Estimates, from a fitted model

Columns: ML-estimated melting temperature T_m [K]; ML-estimated linear expansion coefficient [ppm/K]
Cs3Cu2Pb2Cl11, 710 27
K3CeF6, 1200 23
BSI, 642 22
Co2Rh, 1694 12
CoP6 [Pm-3m], 1193 8
Ba4Tb4TiO12, 2191 10
Sm6MnS5O12, 1644 9
Sr11Ru10O31, 1881 10
Yb3Co2, 917 18
Eu2H3Br, 1111 21
NdW3, 2285 6.6
CrAg(ZrS3)2, 1523 10
Y0.816Sc0.144Te, 1967 14
FeCl4, 414 26
CBrO, 344 31
LiSn3I7, 583 32
HgICl, 518 38
Gd6Rh2In, 1233 13
Co3PBr9, 571 25
C3H5F2OBr, 287 33
KSiSN, 1145 20
Pr28Sn15Ir, 1749 13
SbSe, 886 18
AsH9N4, 404 29